A fitted model's guesses for real and hypothetical materials (not simulated directly):

We ran ML-r2SCAN+U and HSE06 on K2LiCrF6 [Fm-3m] and found that its electronic permittivity is 2.16.

We ran ML-r²SCAN on Na<sub>2</sub>TiO<sub>3</sub> [Cc] and found that its electronic permittivity is 3.00.

We ran ML-r2SCAN+rVV10 and HSE06 on caesium tetrafluoroaluminate (CsAlF<sub>4</sub>) [P4/mbm] and found that its electronic permittivity is 2.10.

When RbSrAs [P4/nmm] is calculated with ML-r2SCAN and r2SCAN+rVV10, the electronic permittivity is 5.27.